Estimated by a model fitted to DFT

formula	space group	system	method	remark	result
magnesium oxide	-	C-Na pair (C_i–Na_i)	ML-predicted HSE06	-	binding energy of the complex for C_i^{••••} + Na_i^{•} ⇌ (C_i-Na_i)^{•••••} (positive = bound) -1.31 eV
aluminum arsenide	-	migration of the W interstitial, 2+ charge state	surrogate HSE06	-	migration barrier 1.39 eV
hexagonal boron nitride	-	migration of the K interstitial, 1+ charge state	ML-r2SCAN	-	migration barrier 0.28 eV
garnet YAG	-	migration of the Mo interstitial, 2+ charge state	ML-r2SCAN	-	migration barrier 1.13 eV
gallium nitride	-	Cl-Li pair (Cl_i–Li_i)	ML-HSE06	shallow levels aren't counted	(+2/+1) charge transition level above the VBM 1.92 eV
disilicon dinitride oxide	Cmc2_1, #36	Co-Na pair (Co_i–Na_i)	estimated HSE06	shallow levels aren't counted	(0/-2) charge transition level below the CBM 0.49 eV
cuprite cuprous oxide	-	C-N pair (C_Cu–N_O)	estimated HSE06	-	binding energy of the complex for C_Cu^{•} + N_O^{×} ⇌ (C_Cu-N_O)^{•} (positive = bound) 1.27 eV
α-calcium fluoride	-	C-K pair (C_F–K_Ca)	ML-predicted HSE06	shallow levels aren't counted	(+1/0) charge transition level below the CBM 4.75 eV
monoclinic zirconia	-	Cl-Cu pair (Cl_O–Cu_Zr)	ML-predicted HSE06	-	binding energy of the complex for Fermi level in the middle of the gap (positive = bound) 1.98 eV
IGZO	P2/m, #10	Re-Y pair (Re_Zn–Y_Zn), ordered mixed crystal	ML-HSE06	shallow levels aren't counted	(+4/+3) charge transition level above the VBM 1.4 eV
indium phosphide	-	Sc-Co pair (Sc_In–Co_i)	ML-HSE06	-	binding energy of the complex for neutral pair from neutral constituents (positive = bound) 0.15 eV
bixbyite In2O3	Ia-3	Cl on O's site next to interstitial F	surrogate HSE06	-	binding energy of the complex for Cl_O^{•} + F_i′ ⇌ (Cl_O-F_i)^{×} (positive = bound) 0.69 eV
monoclinic hafnium oxide	-	Fe-F pair (Fe_Hf–F_i)	surrogate HSE06	shallow levels aren't counted	(-1/-2) charge transition level above the VBM 1.93 eV
zinc oxide	-	diffusion of the As_O-Vac_O complex, 1- charge state	ML-predicted r2SCAN	-	migration barrier 2.81 eV
α-quartz silica	P3_221, #154	S-F pair (S_O–F_i)	ML-estimated HSE06	shallow levels aren't counted	(+3/+2) charge transition level above the VBM 0.12 eV
C	Fd-3m	Zr on C's site next to interstitial K	surrogate HSE06	shallow levels aren't counted	(+1/-1) charge transition level above the VBM 5.13 eV
rutile GeO2	P42/mnm	C on O's site next to Si on Ge's site	ML-predicted HSE06	-	binding energy of the complex for C_O^{••} + Si_Ge^{×} ⇌ (C_O-Si_Ge)^{••} (positive = bound) 0.39 eV
molybdenite (molybdenum disulfide)	P6_3/mmc, #194	vacancy-Mn pair (Vac_Mo–Mn_i)	estimated HSE06	-	binding energy of the complex for Fermi level in the middle of the gap (positive = bound) 3.25 eV
silicon	-	Te-Fe pair (Te_Si–Fe_i)	estimated HSE06	shallow levels aren't counted	(+1/0) charge transition level above the VBM 0.89 eV
gallium phosphide	-	As-In pair (As_Ga–In_Ga)	ML-HSE06	shallow levels aren't counted	(+1/0) charge transition level above the VBM 1.17 eV
β-gallium oxide	-	Li-vacancy pair (Li_Ga–Vac_Ga)	ML-HSE06	-	binding energy of the complex for Fermi level at the conduction band minimum (positive = bound) -1.68 eV
zinc telluride	-	migration of the Ga interstitial, neutral charge state	ML-predicted r2SCAN	-	migration barrier 0.97 eV
rhombohedral LaAlO3	R-3c	Ga on Al's site next to a vacancy of La	estimated HSE06	-	binding energy of the complex for neutral pair from neutral constituents (positive = bound) 0.13 eV
rhombohedral lithium tantalate	-	migration of the Mn interstitial, 2+ charge state	ML-r2SCAN	-	migration barrier 1.54 eV